Approximate values: calculated results with some random noise added.

The approximate HSE06 functional places the trap level E$_t$ − E$_v$ (1-/3-) for Al on Mg's site next to B on Mg's site in MgO (Fm-3m) (remark: Al_Mg–B_Mg(-1) has rearranged away from the named sites; Al_Mg–B_Mg(-3) can rearrange into a lower defect; Al_Mg–B_Mg(-3) has rearranged away from the named sites; the host may rearrange around Al_Mg–B_Mg(-3); some electrons of Al_Mg–B_Mg(-3) may be the host's own; Al_Mg–B_Mg can rearrange into a lower defect) at 6.57 eV.
According to approximate r2SCAN, the most negative segregation energy for S-doped Ag at 500 K equals about -0.64 eV.
Within approximate HSE06, the migration barrier E$_m$ in the [0 0 1] direction for B migration by the interstitial mechanism in HfZrO4 (Pc, ordered ferroelectric, charge -1) comes to about 1.70 eV.
The approximate r²SCAN (Ansatz, on VASP's structure) number for the ΔE$_{seg}$ (bulk reference) of B for Si in plane 3 (site 4, with 4 Si as neighbours) at a contact of amorphous Ti0.50Si0.50 on Si, sample 14 is -0.46 eV.
